{"compound": "Zr3B4Ga", "space_group": "R-3m", "method": "ML-r2SCAN", "bulk elastic modulus [GPa]": 178}
{"compound": "B1 Ca3 O3 P1", "space_group": "P6_3/mmc, hexagonal", "method": "ML-r2SCAN", "static dielectric constant κ": 12.4}
{"compound": "InGaAs (56.25% In)/GaAsP (93.75% P) heterojunction on a (001) GaAs substrate", "method": "ML-HSE06+SOC", "remark": "this method failed a lab check", "band offset CBM(second layer) − CBM(first layer) [eV]": 0.46}
{"compound": "W2SiSe4S2", "space_group": "P-1", "method": "ML-HSE06", "predicted bandgap energy [eV]": 1.45}
{"compound": "Y3Sc3In2Pd4 intermetallic", "space_group": "P4/mmm, tetragonal", "method": "ML-r2SCAN", "bulk elastic modulus [GPa]": 88}
{"compound": "molybdenum boride Mo2B", "space_group": "I4/m, tetragonal", "system": "(332) facet", "method": "ML-r2SCAN", "work function [eV]": 4.54}
{"compound": "Ba0.5Pb0.5HfO3/LaSc0.75In0.25O3 on PbSnO3(001)", "method": "an ML model of a dielectric-dependent hybrid+SOC", "remark": "this method failed a lab check", "band offset CBM(second layer) − CBM(first layer) [eV]": 1.76}
{"compound": "ScCo4Be8 intermetallic", "space_group": "I4/mmm, tetragonal", "system": "(116) facet", "method": "ML-r2SCAN", "surface energy per unit area [J/m2]": 2.43}
{"compound": "amorphous Ge–As–Sb–Te (23 at.% Ge, 27 at.% As, 31 at.% Sb and 19 at.% Te)", "method": "ML-HSE06", "remark": "a learned potential made the glass", "predicted band gap E_g excluding band-tail states [eV]": 1.28}
{"compound": "silver bismuth oxide Ag2Bi2O3", "space_group": "C2, monoclinic", "method": "ML-HSE06", "predicted bandgap energy [eV]": 0.07}
{"compound": "orthorhombic AlInN2 (110) [wurtzite (10-10)]/cubic PbSe (111)", "method": "ML-r²SCAN+rVV10 with HSE06 band edges", "band offset VBM(film) − VBM(substrate) [eV]": -1.61}
{"compound": "lanthanum rhenium silicide LaReSi", "space_group": "Imma, orthorhombic", "system": "(121) facet", "method": "ML-r2SCAN", "surface energy per unit area [J/m2]": 1.18}
{"compound": "4H-SiC (000-1) covered by NbAu2", "method": "ML-r²SCAN with HSE06 band edges", "remark": "this method failed a lab check", "n-type SBH [eV]": 1.54}
{"compound": "La0.5Bi0.5Al0.25Sc0.75O3/Ba0.5Sr0.5GeO3 on SrHf0.25Ti0.75O3(001)", "method": "an ML model of a dielectric-dependent hybrid+SOC", "remark": "this method failed a lab check", "band offset VBM(first layer) − VBM(second layer) [eV]": 0.76}
{"compound": "Ba0.5Pb0.5SnO3/PbTiO3 heterojunction on a (001) K0.5Ag0.5Ta0.75Sb0.25O3 substrate", "method": "an ML model of a dielectric-dependent hybrid+SOC", "remark": "this method failed a lab check", "band offset CBM(second layer) − CBM(first layer) [eV]": 0.19}
{"compound": "amorphous Ge–Te–Se (34 at.% Ge, 32 at.% Te and 34 at.% Se)", "method": "ML-r²SCAN+rVV10", "remark": "a learned potential made the glass", "elastic modulus [GPa]": 19.8}